These calculated values have been blurred a little, so none is exact.

For Ga_Si at the a-Ti0.62(Si,Ge)0.38/Si0.5Ge0.5 contact (sample 1, plane 3, site 1, neighbours: 2 Ge, 2 Si), the approximate HSE06 + SOC electron barrier height shift is 0.43 eV.
Our approximate r2SCAN+rVV10 estimate of the work per unit area to separate the interface into two free surfaces for ZrS (001) with an AlB2-type YSi2 (10-10) overlayer is about 0.5 J/m².
With approximate r2SCAN meta-GGA, the acceptor ionization energy (0/-) for the Sb(Si)-Au(Si) associate in Si is about 0.8 eV.
The approximate r2SCAN meta-GGA result for the minimum segregation energy of Sc solute in Cu at 850 K is about -0.7 eV.
With the approximate r2SCAN meta-GGA functional, the energy barrier for three-dimensional migration for diffusion of interstitial zinc in Y3Al5O12 (Ia-3d, garnet, +2 charge state) works out to 1.57 eV.
For the E_seg (bulk → site) of P for Ge in plane 3 (site 4, with 3 Ge and 1 Si as neighbours) at a contact of amorphous Ti0.50(Si,Ge)0.50 on Si0.5Ge0.5, sample 4, approximate HSE06 (VASP, unrelaxed) yields about -0.1 eV.
Turning to NaNbO3/AgTaO3 on AgTaO3(001), the approximate dielectric-dependent hybrid + SOC valence band discontinuity ΔEv (positive if higher in NaNbO3) amounts to about -0.56 eV.
Result for S on O's site next to W on Hf's site in monoclinic HfO2 (P21/c) (remark: some electrons of S_O–W_Hf(-3) may be the host's own; some electrons of S_O–W_Hf(-4) may be the host's own; a level of S_O–W_Hf may be missing), approximate r2SCAN meta-GGA level, (3-/4-) level relative to the valence band maximum: about 4.0 eV.
Approximate HSE06 hybrid DFT | substitutional In on the Al or Ga site at the Al0.5Ga0.5As/GaAs(001) heterointerface (1.56×10¹⁴ per cm²) | energy at the Ga site in bulk Al0.5Ga0.5As relative to the main interface site | about -0.06 eV
